Estimates from a network trained on simulations for materials that may not exist (not calculations).

formula, space group, system, method, remark, result
NiSr₃P₂, No. 62, phosphorus monovacancy, ML-DFT-HSE06, further charges may be stable, (+/0) CTL above the VBM 0.73 eV
melt-quenched amorphous As₃Te₇₀Se₂₇ (at.%), -, -, ML-r²SCAN+rVV10, a learned potential made the glass, energy of formation 0.11 eV per atom